Estimated by a model fitted to DFT

Task: estimate the ML-predicted HSE06 result for a pair made of S incorporated on the O sublattice and Sb incorporated on the Zn sublattice in wurtzite zinc oxide (space group P6$_3$mc).
Answer: binding energy (positive if they attract) (S_O(0) + Sb_Zn(+3) → S_O–Sb_Zn(+3)) -0.03 eV

Task: estimate the surrogate HSE06 result for a pair made of Ag incorporated on the Al sublattice and an O vacancy in alpha-aluminum oxide (space group R-3c).
Answer: binding energy (positive if they attract) (between neutral defects) 7.14 eV

Task: estimate the estimated HSE06 result for a pair made of Ag incorporated on the Cd sublattice and Ba incorporated on the Cd sublattice in sphalerite-type cadmium telluride.
Answer: binding energy (positive if they attract) (between neutral defects) 0.1 eV

Q: What does estimated HSE06 give for a pair made of Mo incorporated on the In sublattice and an O vacancy in c-indium(III) oxide?
A: The binding energy (positive if they attract) (Mo_In(+1) + v_O(+2) → Mo_In–v_O(+3)) is -0.58 eV.

Q: What does ML-predicted HSE06 give for a pair made of Sn incorporated on the Al sublattice and Zr incorporated on the Al sublattice in w-aluminum nitride?
A: The binding energy (positive if they attract) (Sn_Al(-1) + Zr_Al(+1) → Sn_Al–Zr_Al(0)) is 1.19 eV.

Task: estimate the surrogate HSE06 result for a pair made of Zr incorporated on the Hf sublattice and a H interstitial in m-hafnia.
Answer: binding energy (positive if they attract) (Zr_Hf(0) + H_i(-1) → Zr_Hf–H_i(-1)) 0.11 eV

Task: estimate the ML-HSE06 result for a pair made of a substitutional S atom and a Cu interstitial in diamond-cubic germanium (space group Fd-3m).
Answer: binding energy (positive if they attract) (S_Ge(0) + Cu_i(+1) → S_Ge–Cu_i(+1)) 0.79 eV

Task: estimate the ML-predicted HSE06 result for a pair made of Bi incorporated on the Si sublattice and S incorporated on the Ge sublattice in zincblende Si$_{0.5}$Ge$_{0.5}$ (ordered alloy phase).
Answer: binding energy (positive if they attract) (Bi_Si(+1) + S_Ge(0) + e⁻ → Bi_Si–S_Ge(0)) 1.46 eV

Q: What does estimated HSE06 give for Ru on C's site next to S on C's site in 4H-SiC (space group P63mc)?
A: The binding energy (positive if they attract) (Fermi level at mid-gap) is -0.4 eV.

Task: estimate the ML-HSE06 result for Mg on Si's site next to Na on Si's site in α-quartz SiO2 (space group P3221).
Answer: binding energy (positive if they attract) (Mg_Si(-1) + Na_Si(-1) → Mg_Si–Na_Si(-2)) 2.15 eV

Task: estimate the estimated HSE06 result for a pair made of C incorporated on the O sublattice and Sn incorporated on the Zr sublattice in baddeleyite (zirconium dioxide).
Answer: binding energy (positive if they attract) (C_O(-2) + Sn_Zr(-2) → C_O–Sn_Zr(-4)) -0.96 eV

Q: What does ML-HSE06 give for a pair made of La incorporated on the Si sublattice and W incorporated on the Si sublattice in sinoite (disilicon dinitride oxide)?
A: The binding energy (positive if they attract) (La_Si(-1) + W_Si(0) → La_Si–W_Si(-1)) is 0.34 eV.

Q: What does estimated HSE06 give for a pair made of Cd incorporated on the Sc sublattice and Ta incorporated on the Sc sublattice in cubic scandia?
A: The binding energy (positive if they attract) (between neutral defects) is 4.15 eV.

Task: estimate the surrogate HSE06 result for a pair made of Ni incorporated on the Hf sublattice and Zr incorporated on the Hf sublattice in hafnon (hafnium silicate).
Answer: binding energy (positive if they attract) (Ni_Hf(-2) + Zr_Hf(0) → Ni_Hf–Zr_Hf(-2)) 0.08 eV

Task: estimate the ML-estimated HSE06 result for Sc on Ga's site next to W on Ga's site in wurtzite GaN (space group P63mc).
Answer: binding energy (positive if they attract) (Sc_Ga(0) + W_Ga(+1) → Sc_Ga–W_Ga(+1)) 0.17 eV

Q: What does ML-predicted HSE06 give for a pair made of In incorporated on the W sublattice and O incorporated on the S sublattice in tungstenite (tungsten disulfide) (space group P6$_3$/mmc)?
A: The binding energy (positive if they attract) (In_W(-1) + O_S(0) → In_W–O_S(-1)) is 0.41 eV.